Estimates from a network trained on simulations (not calculations).

BaZrTeO6 [P312] / ML-r²SCAN / effective mass (holes) 4.2 m0
(110)-oriented YbCl2 surface [Pbca] / ML-r²SCAN / surface energy σ 0.41 J m⁻²
monolayer SnO contacted by Sb (0001) / ML-r²SCAN+rVV10 / work of separation without relaxation 0.24 J m⁻²
ZrGeTe4 [Cmc21], Br_{Te} center, in the growth limit that most favours this defect / ML-r²SCAN+rVV10 with HSE06 band edges (remark: further charges may be stable) / defect formation energy E^f for a mid-gap Fermi level 0.68 eV
CoIn on amorphous Al2O3 / ML-r²SCAN (remark: a learned potential made the glass; this method failed a lab check) / gate electrode EWF 4.07 eV
C12H9ClN4O3 [Cc] / ML-r²SCAN+rVV10 / average electron effective mass 8.5 m0
crystalline NiW on amorphous Al2O3, with 2 interfacial O atoms per nm² / ML-r²SCAN (remark: a learned potential made the glass; this method failed a lab check) / gate electrode EWF 4.48 eV
Ba3Al2Te2O7 [P213], Ba_{Al} center / ML-r²SCAN with HSE06 band edges (remark: further charges may be stable) / acceptor ionization energy (0/-) 0.99 eV
Ta (110)/PbWO4 (101) interface / ML-r²SCAN+rVV10 with HSE06 band edges / Schottky barrier Φn 1.28 eV
ZnIn2Se4 [Fddd], In_{Se} center / ML-HSE06 (remark: further charges may be stable) / acceptor ionization energy (0/-) 1.87 eV
stack of two ScSeBr monolayers / ML-r²SCAN+rVV10 (remark: this method failed a lab check) / interlayer separation energy 0.221 J m⁻²
amorphous As12Sb13Si12Se63 / ML-r²SCAN+D3 (remark: a learned potential made the glass) / energy of formation -0.22 eV/atom
ZnSn(SO4)3 [R3c] / ML-HSE06 / electronic part of the relative permittivity (εel) 2.50
Mo [Pm-3n], Si as a dilute alloying solute / ML-r²SCAN / heat of solution ΔH_sol from the pure element -0.81 eV
Mn [Im-3m], Al as a dilute alloying solute / ML-r²SCAN / heat of solution ΔH_sol from the pure element -0.74 eV
Sr2MgGa6 [P-3m1] / ML-r²SCAN / free-carrier plasma frequency 4.81 eV